Formula; Symmetry; Theory; Result
MgCdSn₂P₄; P-1; ML-r2SCAN, quasi-harmonic to first order; r²SCAN orientation-averaged coefficient of linear thermal expansion at 300 K 4.9 ppm/K
SrY₆HfN₈; Fm-3m; ML-r2SCAN meta-GGA; mean linear CTE at 300 K 9.6 ppm/K